Estimated by a model fitted to DFT

According to ML-predicted HSE06, the Na_i defect and N at an interstitial site side by side in monoclinic HfO2 [P21/c] has a neutral complex dissociation energy of 3.52 eV. At the ML-predicted HSE06 level, substitutional As on the C site as a nearest neighbour of the S-on-Si substitution in 4H-SiC shows a fixed-charge binding energy (q = 0) of 1.12 eV.